Learned estimates of DFT results (not calculations).

Calculations on Pd3Ni6Nb2Mn [Pnnm, No. 58] with ML-r2SCAN+rVV10 yield a ΔH_f of -0.3 eV/atom.
With ML-r2SCAN meta-GGA, we obtain for Cs4Sn2Br3Cl9 [Cmm2] (temperature: 300) a direction-averaged phonon thermal conductivity of the isotopically pure crystal at 300 K from the Boltzmann transport equation with r2SCAN of 0.3 W/m·K.